Rough figures, taken from calculations and perturbed at random.

Going by approximate DFT (r2SCAN), the unrelaxed work of separation for Sr/HfO$_2$ (remark: a learned potential made the glass) should be 2.72 J/m².
Density functional theory with approximate hybrid DFT (HSE06) puts the binding energy (positive if they attract) (between neutral defects) for La on Zr's site next to interstitial H in ZrSiO4 (I41/amd) at 6.47 eV.
We report the approximate DFT (r2SCAN) transition level above valence band (+2/0) for Ge on La's site next to N on O's site in hexagonal La2O3 (P-3m1) as 1.73 eV.
Approximate DFT (r2SCAN) predicts the lowest energy found relative to the nearest pair (charge 0, 4.74 Å apart) for F on O's site next to Sr on La's site in rhombohedral LaAlO3 (R-3c) to be 0.05 eV.
The approximate DFT (r2SCAN) activation energy of diffusion for diffusion of gold-site silicon via gold vacancies in Au is 0.33 eV.
As for diffusion of interstitial nickel in GeO$_2$ (P3$_1$21, No. 152, α-quartz, charge state +2, unpaired electrons: 2), the upper bound on the migration barrier (in all three dimensions) with approximate DFT (r2SCAN) comes out at 1.43 eV.
With exchange and correlation described by approximate r2SCAN+rVV10, the work of separation for Fm-3m CaF2(110) on Pm-3m Sr3BiN(110) is about 0.4 J/m².
For the segregation energy from the bulk for the phosphorus impurity replacing the silicon atom at site 3 (surrounded by 4 Ti and 2 Si) in atomic plane 1 of sample 6 of an amorphous Ti$_{0.50}$(Si,Ge)0.50 contact to Si$_{0.5}$Ge$_{0.5}$, the approximate HSE06 + SOC value is -1.6 eV.
The entry for a vacancy–magnesium defect pair (VSr–MgTi) in antiferrodistortive TiSrO$_3$ (remark: sensitive to the host's soft mode; the perfect host can distort, which the reference lacks) records the approximate hybrid DFT (HSE06) metastable transition level below conduction band (-1/-2) as 2.21 eV.
The short answer is that the approximate r2SCAN+rVV10 with HSE06 band edges electron barrier for a film of Fm-3m TiN(100) on I-42d CuBSe$_2$(110) (remark: this method failed a lab check: a barrier's change between two metals on one substrate) is 0.71 eV.
With the approximate hybrid DFT (HSE06) functional, the transition level below conduction band (+1/0) for a vacancy–zinc defect pair (VGa–ZnGa) in ZnGaInO$_4$ (P2/m, No. 10, ordered alloy) (remark: Zn_Ga–v_Ga(+1) can rearrange into a lower defect; the host may rearrange around Zn_Ga–v_Ga(+1); the host may rearrange around Zn_Ga–v_Ga(0)) works out to about 2.52 eV.
Method: approximate r2SCAN+rVV10 with HSE06 band edges; property: hole barrier; structure: monolayer α-In2Se3 (octahedral In down) on Ru(11-20) (remark: the sheet didn't stay whole; this method failed a lab check: a barrier's change between two contacts, against spectra); value: 1.54 eV.
For a system consisting of vanadium in rhodium at 800 K, the approximate DFT (r2SCAN) free energy of segregation to grain boundaries is -0.05 eV.
The approximate DFT (r2SCAN) value of the binding energy (positive if they attract) (Ga_Zr(-1) + N_O(+3) → Ga_Zr–N_O(+2)) for a nitrogen–gallium defect pair (NO–GaZr) in m-ZrO$_2$ (remark: the host may rearrange around N_O(+3)) is 2.28 eV.
Checked the approximate hybrid DFT (HSE06) migration barrier (within the (0 0 1) plane) for diffusion of interstitial nickel in YOF (R-3m, No. 166, rhombohedral, charge state +2, unpaired electrons: 2) (remark: In r2SCAN the search met a form with two or more host atoms on other elements' sites, 2.5 eV under the path's top) and got about 2.50 eV.
As for the Al$_x$Ga$_{1-x}$Sb (x = 0.8125)/GaSb heterojunction, (110) orientation, at the in-plane lattice constant of GaSb, the electron barrier from the first layer into the second with approximate HSE06 + SOC comes out at -0.42 eV.
For the conduction offset (film less substrate) of Fd-3m Gd$_2$Ti$_2$O$_7$(110)/F-43m CdSe(110) (remark: 4f levels left out), approximate r2SCAN+rVV10 with HSE06 band edges yields about 1.37 eV.
